{"compound": "glassy zirconium tantalum bismuth oxide (Zr0.5Ta0.29Bi0.21O2.04)", "method": "ML-r²SCAN+rVV10", "remark": "a learned potential made the glass", "Young's modulus E [GPa]": 101}